Machine-learning estimates, not calculations

formula & method & remark & ideal work of separation (W$_{sep}$) [J/m2] \\
\hline
InN(11-20) (P6$_3$mc) on top of MoS$_2$(0001) (R3m) & ML-predicted r2SCAN+rVV10 & - & 0.44 \\
LaRh(010) (Cmcm) on top of TiRe(111) (Pm-3m) & ML-predicted r2SCAN+rVV10 & - & 2.85 \\
P4/nmm InBi(001) on P-3m1 PtTe2(0001) & ML-predicted r2SCAN+rVV10 & - & 0.38 \\
NbIr(110) (P4/mmm) on top of Ba$_3$Nb$_2$O$_8$(01-12) (R-3m) & ML-predicted r2SCAN+rVV10 & this method failed a lab check: work of separation & 1.55 \\
Im-3m Mo(111) on Pa-3 PdAs2(111) & ML-predicted r2SCAN+rVV10 & - & 3.83 \\
Cs$_2$PtC$_2$(10-10) (P-3m1) on top of RbAu(110) (Pm-3m) & ML-predicted r2SCAN+rVV10 & - & 0.34 \\
LuRh$_2$(100) (Fd-3m) on top of LaAlO$_3$(10-14) (R-3c) & ML-predicted r2SCAN+rVV10 & this method failed a lab check: work of separation & 1.96 \\
GdAlO$_3$(001) (Pnma) on top of ZnTe(110) (F-43m) & ML-predicted r2SCAN+rVV10 & - & 0.62 \\